interface between crystalline Ir3Sc and a-SiO2 by ML-r²SCAN (remark: a learned potential made the glass; this method failed a lab check) -> metal gate effective work function 4.27 eV
interface between crystalline TaZrN2 and a-Al2O3 by ML-r²SCAN (remark: a learned potential made the glass; this method failed a lab check) -> metal gate effective work function 4.53 eV
interface between HfW and a-HfO2 by ML-r²SCAN (remark: a learned potential made the glass; this method failed a lab check) -> metal gate effective work function 3.55 eV
crystalline HfRuC2 on amorphous Al2O3 with 4.5 O/nm² between them by ML-r²SCAN (remark: a learned potential made the glass; this method failed a lab check) -> metal gate effective work function 4.11 eV
interface between largely disordered Zn3Ca and a-HfSiO4 by ML-r²SCAN (remark: a learned potential made the glass; this method failed a lab check) -> metal gate effective work function 3.69 eV
BiTi on amorphous ZrO2 by ML-r²SCAN (remark: a learned potential made the glass; this method failed a lab check) -> metal gate effective work function 3.83 eV
interface between Ir3Ni and a-HfO2 by ML-r²SCAN (remark: a learned potential made the glass; this method failed a lab check) -> metal gate effective work function 4.68 eV
interface between crystalline TiZrN2 and a-HfSiO4, with 7 O/nm² at the interface by ML-r²SCAN (remark: a learned potential made the glass; this method failed a lab check) -> metal gate effective work function 5.15 eV
interface between crystalline MoZrN2 and a-ZrO2, with 7 O/nm² at the interface by ML-r²SCAN (remark: a learned potential made the glass; this method failed a lab check) -> metal gate effective work function 4.76 eV
interface between AuTi and a-Al2O3, with 7 O/nm² at the interface by ML-r²SCAN (remark: a learned potential made the glass; this method failed a lab check) -> metal gate effective work function 4.56 eV
interface between SrTa and a-Al2O3 by ML-r²SCAN (remark: a learned potential made the glass; this method failed a lab check) -> metal gate effective work function 3.25 eV
crystalline TiPd on amorphous HfO2 by ML-r²SCAN (remark: a learned potential made the glass; this method failed a lab check) -> metal gate effective work function 3.83 eV